Surrogate-model predictions

When Pm-3m Pd3Sn(110) on Cmcm ScSi(111) is calculated with ML-predicted r2SCAN+rVV10, the work per unit area to separate the interface into two free surfaces is 3.22 J/m².
We ran ML-predicted r2SCAN+rVV10 on Ta(100) [Im-3m]/Zr(10-10) [P63/mmc] and found that its work per unit area to separate the interface into two free surfaces is 4.12 J/m².
We ran ML-predicted r2SCAN+rVV10 on Ti3AlC2(0001) [P63/mmc]/Au2O3(010) [Fdd2] (remark: this method failed a lab check: work of separation) and found that its work per unit area to separate the interface into two free surfaces is 8.61 J/m².
When NbPd3(101) [I4/mmm]/Mg2Ge(111) [Fm-3m] is calculated with ML-predicted r2SCAN+rVV10 (remark: this method failed a lab check: work of separation), the work per unit area to separate the interface into two free surfaces is 2.53 J/m².
We ran ML-predicted r2SCAN+rVV10 on HfN(100) [Fm-3m]/CaUO4(01-12) [R-3m] (remark: this method failed a lab check: work of separation) and found that its work per unit area to separate the interface into two free surfaces is 2.87 J/m².
We ran ML-predicted r2SCAN+rVV10 on MoC(10-10) [P-6m2]/Pd3S(001) [Cmcm] and found that its work per unit area to separate the interface into two free surfaces is 3.16 J/m².
We ran ML-predicted r2SCAN+rVV10 on TiSb2(101) [I4/mcm]/Ti2AlN(10-10) [P63/mmc] and found that its work per unit area to separate the interface into two free surfaces is 1.7 J/m².
We ran ML-predicted r2SCAN+rVV10 on Cu3Al(001) [Pmmn]/ZrNi3(10-11) [P63/mmc] and found that its work per unit area to separate the interface into two free surfaces is 4.07 J/m².
We ran ML-predicted r2SCAN+rVV10 on W(100) [Im-3m]/AlInAs2(100) [P-4m2] [zincblende (110)] (remark: this method failed a lab check: work of separation) and found that its work per unit area to separate the interface into two free surfaces is 3.31 J/m².
We ran ML-predicted r2SCAN+rVV10 on GaAs(110) [F-43m]/Na3AgO2(110) [Ibam] and found that its work per unit area to separate the interface into two free surfaces is 0.93 J/m².
We ran ML-predicted r2SCAN+rVV10 on Fm-3m Al(111) on Pm-3m RuAl(110) and found that its work per unit area to separate the interface into two free surfaces is 4.32 J/m².
We ran ML-predicted r2SCAN+rVV10 on SrHfO3(101) [Pnma]/CoCr2O4(100) [Fd-3m] and found that its work per unit area to separate the interface into two free surfaces is 2.19 J/m².
When P63/mmc Hf(0001) on P42/m La2Pd2O5(100) is calculated with ML-predicted r2SCAN+rVV10 (remark: this method failed a lab check: work of separation), the work per unit area to separate the interface into two free surfaces is 4.7 J/m².
We ran ML-predicted r2SCAN+rVV10 on Pm-3m CuAu3(100) on R-3m RbHoSe2(10-11) (remark: this method failed a lab check: work of separation) and found that its work per unit area to separate the interface into two free surfaces is 0.98 J/m².
When Au(110) [Fm-3m]/HfSiS(001) [P4/nmm] is calculated with ML-predicted r2SCAN+rVV10, the work per unit area to separate the interface into two free surfaces is 0.87 J/m².
We ran ML-predicted r2SCAN+rVV10 on TaN(11-20) [P-62m]/WB(001) [I41/amd] and found that its work per unit area to separate the interface into two free surfaces is 2.49 J/m².
When Co2B(101) [I4/mcm]/BAs(111)B [F-43m] is calculated with ML-predicted r2SCAN+rVV10 (remark: this method failed a lab check: work of separation), the work per unit area to separate the interface into two free surfaces is 2.99 J/m².
When RuAl(100) [Pm-3m]/Co2Si(001) [Pnma] is calculated with ML-predicted r2SCAN+rVV10, the work per unit area to separate the interface into two free surfaces is 4.85 J/m².
We ran ML-predicted r2SCAN+rVV10 on Tl2PtCl6(110) [Fm-3m]/MnF2(100) [P42/mnm] and found that its work per unit area to separate the interface into two free surfaces is 0.3 J/m².
When PbZrO3(001) [Pbam]/Ba2CaWO6(110) [I4/m] is calculated with ML-predicted r2SCAN+rVV10, the work per unit area to separate the interface into two free surfaces is 2.72 J/m².
We ran ML-predicted r2SCAN+rVV10 on Ta(100) [Im-3m]/InGaSb2(001) [P-4m2] [zincblende (100)] (remark: this method failed a lab check: work of separation) and found that its work per unit area to separate the interface into two free surfaces is 2.76 J/m².
When Tl(10-10) [P63/mmc]/PbO(100) [Pbcm] is calculated with ML-predicted r2SCAN+rVV10 (remark: this method failed a lab check: work of separation), the work per unit area to separate the interface into two free surfaces is 0.38 J/m².
We ran ML-predicted r2SCAN+rVV10 on Zr2Si(211) [I4/mcm]/Zr2Ni(211) [I4/mcm] and found that its work per unit area to separate the interface into two free surfaces is 3.68 J/m².
When BaZnF4(010) [Cmc21]/BaZrO3(100) [Pm-3m] is calculated with ML-predicted r2SCAN+rVV10, the work per unit area to separate the interface into two free surfaces is 1.04 J/m².